Estimated by a model fitted to DFT

- HfO₂ (hafnium(IV) oxide) (Pca2₁), defect pair of an Y-for-Hf substitution and an O self-interstitial: ML-predicted HSE06 (remark: shallow levels aren't counted) transition level above valence band (-1/-3) 2.45 eV